These calculated values have been blurred a little, so none is exact

According to approximate HSE06, substitutional Sn on the Ga sublattice next to a N_i interstitial in wurtzite GaN has an association energy for Sn_Ga(+1) + N_i(+1) → Sn_Ga–N_i(+2) of -1.05 eV.
According to approximate HSE06, one C atom in place of a host O atom and C substituting for O on neighbouring sites in alpha-quartz SiO2 (space group P3221) has a neutral-state association energy of 4.93 eV.